1. CaHgTiO4 in Cmcm, #63: ML-DFT-r2SCAN electron effective mass 0.58 electron masses
2. Al(Rh) alloy at 800 K: ML-DFT-r2SCAN free energy of segregation to grain boundaries -0.51 eV
3. interface between Sc3Os and a-Al2O3, with 7 interfacial O atoms per nm²: ML-DFT-r2SCAN (remark: a learned potential made the glass; this method failed a lab check) effective work function 3.25 eV
4. Ta3Mo on amorphous SiO2: ML-DFT-r2SCAN (remark: a learned potential made the glass) unrelaxed work of separation 2.41 J/m²